Estimated by a model fitted to DFT

estimated r2SCAN+rVV10 gives the monoclinic Ir4Si5 (10-1)/hexagonal Tl (0001) interface a separation work of 1.49 J m⁻².

estimated r2SCAN+rVV10 predicts that P-3m1 TiSe2(0001) on I41/amd Mg2NF(001) (remark: this method failed a lab check: work of separation) has a separation work of 0.57 J m⁻².

estimated r2SCAN+rVV10 gives the orthorhombic YSi (001)/hexagonal Er (0001) interface a separation work of 2.23 J m⁻².

estimated r2SCAN+rVV10 predicts that the cubic Cs2SnCl6 (110)/cubic Cs2PbCl6 (110) interface has a separation work of 0.33 J m⁻².

estimated r2SCAN+rVV10 gives the cubic BP (111)B/trigonal Hf2N2S (0001) interface a separation work of 1.24 J m⁻².

estimated r2SCAN+rVV10 gives the cubic LaPd3 (100)/tetragonal NaMgAs (101) interface (remark: this method failed a lab check: work of separation) a separation work of 1.62 J m⁻².

estimated r2SCAN+rVV10 predicts that P213 RhSi(110) on I4/mmm WSi2(001) has a separation work of 3.01 J m⁻².

estimated r2SCAN+rVV10 gives the monoclinic Ba2ZnO3 (010)/tetragonal AgGaSe2 (101) interface a separation work of 0.66 J m⁻².

estimated r2SCAN+rVV10 gives the cubic Ag (100)/orthorhombic Sr2Sn (101) interface (remark: this method failed a lab check: work of separation) a separation work of 1.49 J m⁻².

estimated r2SCAN+rVV10 predicts that the cubic Ir2P (100)/cubic YPtSb (110) interface (remark: this method failed a lab check: work of separation) has a separation work of 3.28 J m⁻².

estimated r2SCAN+rVV10 predicts that the orthorhombic Sc2S3 (001)/cubic AlSb (100) interface has a separation work of 0.85 J m⁻².

estimated r2SCAN+rVV10 predicts that the cubic ZrC (100)/cubic KMgH3 (110) interface (remark: this method failed a lab check: work of separation) has a separation work of 1.25 J m⁻².